Approximate values: calculated results with some random noise added.

In the approximate DFT-HSE06 description of B substituting for Ge or Si at the Ge/Si(110) heterointerface (1.59×10¹⁴/cm²), the substitutional impurity energy in the bulk of the silicon, referenced to the principal interfacial site is 0.47 eV.
The approximate DFT-HSE06 result for the pairing energy (positive means attraction) for neutral pair from neutral constituents of a pair made of Ga at a substitutional site and a single vacancy (Ga_{Ge}–V_{Ge}) in germanium is about 0.96 eV.
Turning to Zn0.5Cd0.5S0.75Se0.25/Hg0.6875Zn0.1875Mg0.125S on GaAs(001), the approximate HSE06 with spin–orbit coupling barrier height for electrons going from the first layer to the second layer amounts to -1.07 eV.
When diffusion of interstitial Mo in rhombohedral lithium tantalate (6+ charge state) (remark: In r2SCAN the search met a form with two or more host atoms on other elements' sites, 2.7 eV under the path's top; The lowest form's or the saddle's largest moves, in the smaller cell and then in HSE06, add up to over 0.8 Å, so HSE06's value is less sure) is treated with approximate DFT-r2SCAN, the migration barrier ΔEm in all three dimensions (upper limit) is 4.37 eV.
The approximate r²SCAN+rVV10 with HSE06 band edges prediction for the barrier height for electrons going from the substrate to the film of the hexagonal thallium indium disulfide (0001)/orthorhombic Sr2PdO3(101) interface is about -0.53 eV.
The short answer is that the approximate r²SCAN+rVV10 with HSE06 band edges barrier height for electrons going from the substrate to the film for the sillenite-type bismuth silicon oxide (110)/tetragonal AlGaAs2(112) [zincblende (110)] interface is about -0.03 eV.
For Si on Al's site next to a vacancy of Al in zinc-blende AlAs (F-43m) (remark: Si_Al–v_Al can rearrange into a lower defect), approximate DFT-r2SCAN gives the (-1/-2) thermodynamic transition level above the valence band edge as about 0.97 eV.
Here the (-1/-2) thermodynamic transition level above the valence band edge for a pair made of N incorporated on the O sublattice and Sr incorporated on the Hf sublattice (N_{O}–Sr_{Hf}) in polar orthorhombic hafnium oxide (Pca21) is given by approximate PBE0 as about 3.2 eV.
Entry for AlN on (0001) GaN with S substitution for N at the interface (2.85×10¹⁴/cm²): approximate DFT-HSE06 E(dopant in AlN) − E(dopant in GaN) = 0.63 eV.
Result for ML bismuth oxychloride/zinc(10-10) (remark: this method failed a lab check: a barrier's change between two contacts, against spectra), approximate r²SCAN+rVV10 with HSE06 band edges level, n-type Schottky barrier: about -0.1 eV.
The value we adopt for the approximate r²SCAN+rVV10 with HSE06 band edges barrier height for electrons going from the substrate to the film of the cubic boron arsenide (111)B/hexagonal indium nitride (10-10) interface is about 2.76 eV.
